Machine-learning estimates, not calculations

We ran estimated HSE06 on the Zn_Ga-Be_i pair in β-Ga2O3 (remark: shallow levels aren't counted) and found that its +2/+1 transition level relative to the CBM (downward) is 4.02 eV.
When Ba in interstitial configuration in charge state +2 in Ge (diamond-cubic) is calculated with ML-predicted r2SCAN, the migration barrier is 1.27 eV.
When N on As's site next to Sn on In's site in In0.5Ga0.5As, with In and Ga in alternate (001) planes (the real alloy is mostly random) is calculated with surrogate HSE06, the fixed-charge binding energy (q = +1) is -0.16 eV.
When a rhenium atom occupying a tungsten site paired with a vacant sulfur site in tungstenite (WS2) (P63/mmc) is calculated with surrogate HSE06 (remark: shallow levels aren't counted), the thermodynamic +1/0 level above the valence band is 0.22 eV.
When a vacancy on the As sublattice as a nearest neighbour of Zn at a site normally held by Al in zinc-blende AlAs is calculated with ML-estimated HSE06 (remark: shallow levels aren't counted), the transition level above valence band (+2/0) is 0.6 eV.
We ran ML-estimated HSE06 on Zn at an Al site beside Si substituting for La in rhombohedral LaAlO3 (remark: shallow levels aren't counted) and found that its transition level above valence band (+1/0) is 0.73 eV.
When Hf on the Ge sublattice adjacent to C at a site normally held by Ge in rutile GeO2 is calculated with ML-HSE06 (remark: shallow levels aren't counted), the +1/0 ionization level above the VBM is 0.4 eV.
When a nearest-neighbor pair of Zn replacing a Si atom and Br replacing an O atom in α-quartz SiO2 is calculated with estimated HSE06, the binding energy of the complex formed via Br_O(+1) + Zn_Si(-2) → Br_O–Zn_Si(-1) is 3.42 eV.